Machine-learning estimates, not calculations

1. beta-Ga$_2$O$_3$ (C2/m, monoclinic), zinc-manganese pair (Zn$_{\mathrm{Ga}}$–Mn$_{\mathrm{Ga}}$): ML-HSE06 hybrid DFT (remark: shallow levels aren't counted) (-/2-) double acceptor level above the valence band 3.28 eV
2. monoclinic ordered Hf$_{0.5}$Zr$_{0.5}$O$_2$ (Pc, monoclinic), scandium-antimony pair (Sc$_{\mathrm{Zr}}$–Sb$_{\mathrm{Zr}}$), chemically ordered alloy: ML-estimated HSE06 hybrid DFT (remark: shallow levels aren't counted) (2-/3-) triple acceptor level above the valence band 5.44 eV
3. rutile GeO2 (P42/mnm), vacancy of Ge next to interstitial C: ML-predicted HSE06 hybrid DFT (remark: shallow levels aren't counted) (3+/2+) triple donor level above the valence band 0.48 eV
4. diamond cubic Si (Fd-3m), Ag on Si's site next to S on Si's site: ML-HSE06 hybrid DFT (remark: shallow levels aren't counted) (0/-) acceptor level above the valence band 0.94 eV
5. IGZO (P2/m, No. 10), complex of substitutional boron on the zinc site and substitutional yttrium on the gallium site, long-range-ordered alloy: ML-estimated HSE06 hybrid DFT (remark: shallow levels aren't counted) (2+/+) double donor level above the valence band 0.02 eV
6. tungstenite (WS$_2$) (P6$_3$/mmc, hexagonal), scandium-calcium pair (Sc$_{\mathrm{W}}$–Ca$_{\mathrm{W}}$): surrogate HSE06 hybrid DFT (remark: shallow levels aren't counted) (0/-) acceptor level above the valence band 0.16 eV
7. GaAs, sulfur-barium pair (S$_{\mathrm{As}}$–Ba$_{\mathrm{Ga}}$): ML-HSE06 hybrid DFT (remark: shallow levels aren't counted) (+/0) donor level above the valence band 0.06 eV
8. monoclinic ZrO$_2$, vacancy-yttrium pair (V$_{\mathrm{Zr}}$–Y$_{\mathrm{Zr}}$): ML-predicted HSE06 hybrid DFT (remark: shallow levels aren't counted) (-/3-) transition level above the valence band 2.14 eV
9. monoclinic HfO$_2$ (P2$_1$/c, monoclinic), barium-boron pair (Ba$_{\mathrm{Hf}}$–B$_{\mathrm{Hf}}$): estimated HSE06 hybrid DFT (remark: shallow levels aren't counted) (0/-) acceptor level above the valence band 0.9 eV
10. 2H-WSe$_2$, chromium-rhenium pair (Cr$_{\mathrm{i}}$–Re$_{\mathrm{W}}$): ML-estimated HSE06 hybrid DFT (remark: shallow levels aren't counted) (3+/2+) triple donor level above the valence band 0.1 eV
11. 4H-SiC (P6$_3$mc, hexagonal), palladium-nitrogen pair (Pd$_{\mathrm{C}}$–N$_{\mathrm{C}}$): ML-predicted HSE06 hybrid DFT (remark: shallow levels aren't counted) (0/-) acceptor level above the valence band 2.32 eV
12. sapphire (Al$_2$O$_3$), gallium-copper pair (Ga$_{\mathrm{Al}}$–Cu$_{\mathrm{Al}}$): ML-estimated HSE06 hybrid DFT (remark: shallow levels aren't counted) (2+/+) double donor level above the valence band 0.17 eV
13. ZnO, tantalum-barium pair (Ta$_{\mathrm{Zn}}$–Ba$_{\mathrm{Zn}}$): surrogate HSE06 hybrid DFT (remark: shallow levels aren't counted) (2+/+) double donor level above the valence band 2.2 eV
14. InP, nitrogen-germanium pair (N$_{\mathrm{P}}$–Ge$_{\mathrm{In}}$): ML-HSE06 hybrid DFT (remark: shallow levels aren't counted) (0/-) acceptor level above the valence band 1.35 eV
15. zinc-blende CdTe (F-43m), vacancy of Te next to interstitial Fe: surrogate HSE06 hybrid DFT (remark: shallow levels aren't counted) (3+/2+) triple donor level above the valence band 0.19 eV
16. Ge, fluorine-boron pair (F$_{\mathrm{Ge}}$–B$_{\mathrm{Ge}}$): estimated HSE06 hybrid DFT (remark: shallow levels aren't counted) (+/0) donor level above the valence band 0.44 eV
17. 2H-MoS$_2$ (P6$_3$/mmc, hexagonal), copper-carbon pair (Cu$_{\mathrm{Mo}}$–C$_{\mathrm{S}}$): estimated HSE06 hybrid DFT (remark: shallow levels aren't counted) (0/-) acceptor level above the valence band 0.44 eV
18. cubic Y2O3 (Ia-3), Ge on Y's site next to interstitial Be: ML-HSE06 hybrid DFT (remark: shallow levels aren't counted) (+/-) transition level above the valence band 4.33 eV
19. anatase (TiO$_2$), oxygen-oxygen pair (O$_{\mathrm{i}}$–O$_{\mathrm{i}}$): ML-predicted HSE06 hybrid DFT (remark: shallow levels aren't counted) (2+/0) transition level above the valence band 1.26 eV
20. quartz (SiO$_2$) (P3$_2$21, trigonal), sodium-sodium pair (Na$_{\mathrm{i}}$–Na$_{\mathrm{Si}}$): ML-HSE06 hybrid DFT (remark: shallow levels aren't counted) (2+/+) double donor level above the valence band 0.43 eV
21. AlN, yttrium-cadmium pair (Y$_{\mathrm{Al}}$–Cd$_{\mathrm{Al}}$): surrogate HSE06 hybrid DFT (remark: shallow levels aren't counted) (+/0) donor level above the valence band 0.26 eV
22. zircon-type HfSiO$_4$, chlorine-phosphorus pair (Cl$_{\mathrm{i}}$–P$_{\mathrm{Si}}$): ML-predicted HSE06 hybrid DFT (remark: shallow levels aren't counted) (0/2-) transition level above the valence band 5.75 eV
23. ceria (CeO$_2$), carbon-titanium pair (C$_{\mathrm{i}}$–Ti$_{\mathrm{Ce}}$): surrogate HSE06 hybrid DFT (remark: shallow levels aren't counted) (0/-) acceptor level above the valence band 3.1 eV
24. zinc-blende AlAs (F-43m), Be on Al's site next to interstitial Mn: ML-estimated HSE06 hybrid DFT (remark: shallow levels aren't counted) (+/0) donor level above the valence band 0.92 eV
25. β-Si$_3$N$_4$, titanium-scandium pair (Ti$_{\mathrm{Si}}$–Sc$_{\mathrm{Si}}$): surrogate HSE06 hybrid DFT (remark: shallow levels aren't counted) (0/-) acceptor level above the valence band 0.6 eV
26. wurtzite GaN (P63mc), C on N's site next to interstitial vanadium (V, which isn't a vacancy): surrogate HSE06 hybrid DFT (remark: shallow levels aren't counted) (+/0) donor level above the valence band 2.66 eV
27. rhombohedral perovskite AlLaO$_3$, sodium-carbon pair (Na$_{\mathrm{i}}$–C$_{\mathrm{La}}$): estimated HSE06 hybrid DFT (remark: shallow levels aren't counted) (3-/4-) transition level above the valence band 4.8 eV
28. bixbyite In$_2$O$_3$ (Ia$\bar{3}$, cubic), sodium-carbon pair (Na$_{\mathrm{i}}$–C$_{\mathrm{O}}$): estimated HSE06 hybrid DFT (remark: shallow levels aren't counted) (+/0) donor level above the valence band 2.55 eV
29. BN (F-43m), Li on B's site next to interstitial Cl: surrogate HSE06 hybrid DFT (remark: shallow levels aren't counted) (-/3-) transition level above the valence band 5.42 eV
30. sinoite (Si$_2$N$_2$O), lithium-fluorine pair (Li$_{\mathrm{i}}$–F$_{\mathrm{N}}$): ML-HSE06 hybrid DFT (remark: shallow levels aren't counted) (+/-) transition level above the valence band 4.09 eV
31. rutile SnO$_2$ (P4$_2$/mnm, tetragonal), nickel-carbon pair (Ni$_{\mathrm{i}}$–C$_{\mathrm{Sn}}$): surrogate HSE06 hybrid DFT (remark: shallow levels aren't counted) (+/0) donor level above the valence band 2.31 eV
32. GaSb, silicon-phosphorus pair (Si$_{\mathrm{Ga}}$–P$_{\mathrm{Sb}}$): ML-estimated HSE06 hybrid DFT (remark: shallow levels aren't counted) (+/-) transition level above the valence band 0.71 eV